Predictions of a model fitted to DFT for materials that may not exist (not calculations)

ML-r2SCAN meta-GGA gives the CrSi/4H-SiC(0001̄) interface an interface energy of 2.34 J/m².
ML-r2SCAN meta-GGA predicts that Nb3Te on InAs(001) has an interface energy of 0.30 J/m².
ML-r2SCAN meta-GGA gives the WSi₂/BP(110) interface an interface energy of 2.38 J/m².
ML-r2SCAN meta-GGA gives the RhAs/GaSb(100) interface an interface energy of 0.48 J/m².
ML-r2SCAN meta-GGA predicts that the ScPt/InP(110) interface has an interface energy of 0.15 J/m².
ML-r2SCAN meta-GGA gives the Ir/InP(110) interface an interface energy of 0.66 J/m².
ML-r2SCAN meta-GGA predicts that the ErAs/Si(110) interface has an interface energy of 1.21 J/m².
ML-r2SCAN meta-GGA predicts that the ZrRuSi/InAlAs₂(001) interface has an interface energy of 0.65 J/m².
ML-r2SCAN meta-GGA predicts that the Ti₂N/AlP(001) interface has an interface energy of 1.07 J/m².
ML-r2SCAN meta-GGA predicts that the Ca₂N/β-Ga₂O₃(2̄01) interface has an interface energy of -3.81 J/m².
ML-r2SCAN meta-GGA gives the EuSi₂/Si(110) interface an interface energy of 1.10 J/m².
ML-r2SCAN meta-GGA gives Bi on InAs(110) an interface energy of 0.50 J/m².
ML-r2SCAN meta-GGA gives the NiAs₂/InGaAs₂(001) interface an interface energy of 1.01 J/m².
ML-r2SCAN meta-GGA predicts that the TaNi₃/GaAs(100) interface has an interface energy of 1.14 J/m².
ML-r2SCAN meta-GGA predicts that the Yb₃Si₅/ZnSe(110) interface has an interface energy of -0.48 J/m².
ML-r2SCAN meta-GGA predicts that the NiZn/GaN(0001̄) interface has an interface energy of 1.52 J/m².
ML-r2SCAN meta-GGA predicts that the ZrNi₂Si₂/AlGaN₂(101̄0) interface has an interface energy of 1.40 J/m².
ML-r2SCAN meta-GGA gives the Zr₂Si/AlGaAs₂(110) interface an interface energy of 0.56 J/m².
ML-r2SCAN meta-GGA gives ReSi on CdTe(110) an interface energy of 1.66 J/m².
ML-r2SCAN meta-GGA gives the Sr₅Si₃/c-BN(110) interface an interface energy of 2.95 J/m².
ML-r2SCAN meta-GGA predicts that Cr on ZnSe(001) has an interface energy of 1.85 J/m².
ML-r2SCAN meta-GGA predicts that IrGe on AlGaAs2(001) has an interface energy of 0.98 J/m².
ML-r2SCAN meta-GGA predicts that the Nb₃In/O-terminated diamond(100) interface has an interface energy of -4.22 J/m².
ML-r2SCAN meta-GGA gives the Lu/AlGaAs₂(110) interface an interface energy of -2.58 J/m².
ML-r2SCAN meta-GGA gives the MoNi₄/AlN(0001) interface an interface energy of 2.59 J/m².
ML-r2SCAN meta-GGA predicts that ZrSi2 on ZnTe(110) has an interface energy of 0.57 J/m².
ML-r2SCAN meta-GGA predicts that Mg5Ga2 on H-terminated diamond(001) has an interface energy of 0.95 J/m².
ML-r2SCAN meta-GGA predicts that the CaGe₂/AlGaN₂(0001) interface has an interface energy of 0.99 J/m².
ML-r2SCAN meta-GGA gives the Ta₂Co/α-Ga₂O₃(0001) interface an interface energy of -1.70 J/m².
ML-r2SCAN meta-GGA predicts that the TiSe/ZnO(0001) interface has an interface energy of -2.82 J/m².
ML-r2SCAN meta-GGA predicts that the Pt₅Ga₃/H-terminated diamond(110) interface has an interface energy of 0.24 J/m².
ML-r2SCAN meta-GGA predicts that the ZrSi/ZnO(101̄0) interface has an interface energy of -0.88 J/m².